Learned estimates of DFT results (not calculations).

formula  space group  case  functional  remark  result
C4H6CuO6  P21/c  interstitial C  ML-r2SCAN with HSE06 band edges  further charges may be stable  acceptor ionization energy (0/-1) 3.13 eV
monolayer BiOI/MoSi₂(110)  -  -  ML-r2SCAN+rVV10 with HSE06 band edges  this method failed a lab check  Schottky barrier to the conduction band -0.61 eV
Tl₁₁Al(PO₄)₄  P1  -  ML-r2SCAN+rVV10  -  formation energy from the elements -1.74 eV/atom
amorphous 85.7GeO₂·8.6Nb₂O₅·5.7La₂O₃  -  -  ML-r2SCAN+rVV10  a learned potential made the glass  Young's modulus (Y) 55 GPa